crystal & space group & functional & remark & result \\
\hline
Pt2Ti3Se & P2_1/c & ML-r2SCAN+rVV10 & - & predicted band gap 0.00 eV \\
a-(HfO2)0.491(SiO2)0.366(La2O3)0.143 & - & ML-r2SCAN+rVV10 & a learned potential made the glass & density 6.38 g/cm³ \\